Estimates from a network trained on simulations for possibly hypothetical materials

Ag2BiScS4 [P2/m] was studied in ML-r2SCAN+SOC, where its spin-splitting coefficient α for conduction electrons equals 0.0000 eV Å.
SrCrRuO6 [P-31c] was studied in ML-r²SCAN, where its estimated min. direct gap equals 0.36 eV.